Machine-learning estimates, not calculations

Calculations on P atom at an interstitial site, q = +1 in CdTe (space group F-43m) (zinc-blende) with estimated r2SCAN yield a migration barrier of 0.59 eV.
Calculations on the nearest-neighbour configuration of Al occupying one Si site and the Sn-on-Si substitution in 4H-SiC (space group P63mc) with surrogate HSE06 yield a fixed-charge binding energy for Al_Si(-1) + Sn_Si(0) → Al_Si–Sn_Si(-1) of -0.04 eV.
Calculations on substitutional Mn on the Hf site next to a single Sn atom replacing Hf in polar orthorhombic HfO2 with surrogate HSE06 yield a binding energy for Mn_Hf(+1) + Sn_Hf(0) → Mn_Hf–Sn_Hf(+1) of 0.13 eV.
Calculations on F at an O site paired with a Na interstitial in wurtzite ZnO (space group P63mc) with ML-predicted HSE06 yield a binding energy, neutral complex from neutral partners of -0.53 eV.
Calculations on boron replacing an indium atom next to an indium interstitial in InGaZnO4 (space group P2/m) (an ordered alloy) with estimated HSE06 yield a binding energy (Fermi level at mid-gap) of 2.31 eV.
With ML-estimated HSE06, we obtain for a complex of F in place of one O atom and S on the O site in α-Al2O3 (space group R-3c) a complex binding energy, F_O(+1) + S_O(+1) → F_O–S_O(+2) of -0.09 eV.
With estimated HSE06, we obtain for the Al_Ca-Ta_Ca complex in CaF2 (space group Fm-3m) (remark: shallow levels aren't counted) a ε(+3/+2) referenced to the valence band edge of 4.77 eV.
With ML-estimated HSE06, we obtain for Sc on Sn's site next to a vacancy of Sn in romarchite (SnO) a binding energy with pair and constituents neutral of 1.33 eV.
Calculations on one K atom in an interstitial position immediately neighbouring the Cu-on-Be substitution in bromellite (BeO) with estimated HSE06 (remark: shallow levels aren't counted) yield a position of the +2/+1 level above the VBM of 0.4 eV.
Calculations on Pd in interstitial configuration [+1] in Ga2O3 (β-phase) with surrogate r2SCAN yield a migration barrier of 0.3 eV.
Calculations on Ta hopping via vacancies in ZnS (space group F-43m) (zinc-blende, on Zn's site, paired with a vacancy of Zn, charge -1) with ML-r2SCAN yield an activation energy for migration of 1.67 eV.
Calculations on the nearest-neighbour pair of substitutional As on the Si site and F occupying one Si site in diamond cubic Si (space group Fd-3m) with ML-predicted HSE06 (remark: shallow levels aren't counted) yield a transition level above valence band (+1/0) of 0.46 eV.
Calculations on a Sn_Ti substitution paired with tungsten on the strontium site in tetragonal SrTiO3 (space group I4/mcm) with ML-predicted HSE06 yield a binding energy of the neutral pair of -0.01 eV.
Calculations on La in place of one Zr atom paired with Sn substituting for Zr in monoclinic ZrO2 with ML-estimated HSE06 (remark: shallow levels aren't counted) yield a transition level above valence band (-1/-3) of 4.4 eV.
With ML-estimated r2SCAN, we obtain for Ge_Au–V_Au pair in Au (fcc) a migration energy of 0.29 eV.
Calculations on Zn atom at an interstitial site, q = 0 in AlAs (space group F-43m) (zinc-blende) with ML-estimated r2SCAN yield a diffusion barrier of 0.85 eV.
With estimated HSE06, we obtain for the C_Ga-Ca_Ga complex in wurtzite GaN a pair binding energy for a Fermi level at the conduction band's bottom of 1.17 eV.
With estimated HSE06, we obtain for the Ag_Sn-F_O pair in rutile SnO2 a binding energy for Ag_Sn(0) + F_O(+1) → Ag_Sn–F_O(+1) of 0.75 eV.
Calculations on Ba replacing an Y atom next to the O vacancy in cubic Y2O3 (space group Ia-3) with ML-estimated HSE06 (remark: shallow levels aren't counted) yield a ε(+1/0) referenced to the valence band edge of 3.51 eV.
Calculations on substitutional N on the As sublattice paired with a C interstitial in zinc-blende GaAs (space group F-43m) with surrogate HSE06 yield a binding energy at E_F = the conduction band's bottom of 1.14 eV.
With surrogate HSE06, we obtain for F substituting for O in the first coordination shell of the Fe_i defect in α-quartz SiO2 (remark: shallow levels aren't counted) a thermodynamic charge transition level (0/-1) from the valence band of 5.73 eV.
With ML-r2SCAN, we obtain for interstitially diffusing Br with charge +3 in anatase TiO2 an energy barrier for diffusion (excluding formation) of 1.32 eV.
Calculations on the B_La-Sb_La complex in rhombohedral LaAlO3 with ML-HSE06 yield a binding energy associated with B_La(+1) + Sb_La(+2) → B_La–Sb_La(+3) of 0.49 eV.
With ML-predicted HSE06, we obtain for the nearest-neighbour configuration of substitutional Nb on the B site and a single Li interstitial in hexagonal BN (remark: shallow levels aren't counted) a ε(+1/0) − E_V of 3.79 eV.